Surrogate-model predictions

[ML-predicted r2SCAN+rVV10] Sc2O2S(0001) (P63/mmc) with a SrCaSi(001) (Pnma) overlayer: work per unit area to separate the interface into two free surfaces = 0.8 J/m²
[ML-predicted r2SCAN+rVV10] P-62m TaN(10-10) on P-62m Pt2Ge(10-10): work per unit area to separate the interface into two free surfaces = 3.6 J/m²
[ML-predicted r2SCAN+rVV10] Zr-terminated SrZrO3(101)/Ca(111) interface (remark: this method failed a lab check: a work of adhesion's change between two substrates): reversible work per unit area to separate the interface into two free surfaces = 1.2 J/m²
[ML-predicted r2SCAN+rVV10] S-terminated Ti2SC(0001)/Au(111) interface (remark: this method has passed no lab check, and failed one on pairs that react): reversible work per unit area to separate the interface into two free surfaces = 1 J/m²
[ML-predicted r2SCAN+rVV10] Pm-3m LaZn(110) on Im-3m W(100): work per unit area to separate the interface into two free surfaces = 3.9 J/m²
[ML-predicted r2SCAN+rVV10] Fm-3m Co2MnSi(111) on P63/mmc C(0001): work per unit area to separate the interface into two free surfaces = 1 J/m²
[ML-predicted r2SCAN+rVV10] Fm-3m Ag(111) on P-62m Pt2Ge(11-21): work per unit area to separate the interface into two free surfaces = 2.4 J/m²
[ML-predicted r2SCAN+rVV10] SrMg2As2(10-11) (P-3m1) with a NiGe(001) (Pnma) overlayer (remark: this method failed a lab check: work of separation): work per unit area to separate the interface into two free surfaces = 1 J/m²